These calculated values have been blurred a little, so none is exact.

In the case of the Pt(F) alloy at 600 K, the segregation free energy at grain boundaries (ΔF_seg) from approximate r2SCAN meta-GGA is about -0.75 eV.
Applied to the Cu₂Sb–BeTe(001) interface (remark: this method failed its lab check), approximate r2SCAN with HSE06 band edges gives the Schottky barrier Φp as 0.7 eV.
Estimated E_bind (positive means attraction) for neutral defects for Si on Hf's site next to interstitial H in HfZrO4 (Pc, an ordered alloy) (approximate HSE06 hybrid DFT): 0.99 eV.
Checked the approximate HSE06 hybrid DFT E_bind (positive means attraction) for neutral defects for In on Sn's site next to Zn on Sn's site in rutile SnO2 (P42/mnm) (remark: the host may rearrange around In_Sn–Zn_Sn(0)) and got about 1.22 eV.
Applied to the complex formed by germanium on the zirconium site and strontium on the zirconium site (Ge_Zr–Sr_Zr) in monoclinic zirconia (remark: the host may rearrange around Ge_Zr–Sr_Zr(0); the host may rearrange around Sr_Zr(0)), approximate HSE06 hybrid DFT gives the E_bind (positive means attraction) for neutral defects as about 0.87 eV.
Turning to Mn in place of Al, Ga or In at the interface of In0.5Al0.5P on In0.5Ga0.5P(001) (1.55×10¹⁴ per cm²), the approximate HSE06 hybrid DFT dopant energy on the Al sublattice deep inside In₀.₅Al₀.₅P, relative to the primary interface site amounts to 0.0 eV.
Note on the Si/Si₀.₇₅Ge₀.₂₅(001) heterostructure with Ga replacing an interfacial Ge or Si atom (1.66×10¹⁴ per cm²) (remark: the alloy is an ordered stand-in): interfacial segregation energy (Si bulk reference) with approximate r2SCAN meta-GGA is about -0.1 eV.
In this work, the E_bind (positive means attraction) for C_O⁺⁵ + W_Hf⁺² → (C_O–W_Hf)⁺⁷ for C on O's site next to W on Hf's site in monoclinic HfO2 (P21/c) (remark: the host may rearrange around C_O–W_Hf(+7); C_O–W_Hf(+7) may not be converged; C_O–W_Hf can rearrange into a lower defect) at the approximate r2SCAN meta-GGA level is -1.51 eV.
The approximate r2SCAN+rVV10 with HSE06 band edges number for the valence band offset (film relative to the substrate) of SiC(110) (F4̄3m) on top of BP(110) (F4̄3m) is -1.84 eV.
Approximate r2SCAN+rVV10 with HSE06 band edges Schottky barrier Φp for monolayer BiOBr on Co(0001) (remark: this method failed a lab check: a barrier's change between two contacts, against spectra): 3.49 eV.
The electron barrier height shift for As for Ge in the film (site 6, with 5 Ti and 2 Si as neighbours) at a contact of amorphous Ti0.50(Si,Ge)0.50 on Si0.5Ge0.5, sample 6, according to approximate HSE06 (VASP, unrelaxed, k points: 2), is -0.09 eV.
Turning to the complex formed by calcium on the gallium site and tin on the gallium site (Ca_Ga–Sn_Ga) in beta-gallium oxide, the approximate HSE06 hybrid DFT E_bind (positive means attraction) for neutral defects amounts to about 3.59 eV.
The approximate r2SCAN meta-GGA number for the 3D migration energy Em (upper bound) of Ca migration by the vacancy mechanism in YOF (R-3m, rhombohedral, on Y's site, paired with a vacancy of Y, charge -4) (remark: The guest and the vacancy have formal charges of one sign, so they may repel, and be kept together only by the definition) is about 3.76 eV.
The approximate r2SCAN+rVV10 with HSE06 band edges prediction for the conduction band offset (film relative to the substrate) of 4H SiC(0001)A on top of CaH₂(001) (Pnma) is about 1.0 eV.
We consider monolayer phosphorene supported on CuZn(110), for which the approximate r2SCAN+rVV10 work of separation without relaxation is about 1.0 J/m2.
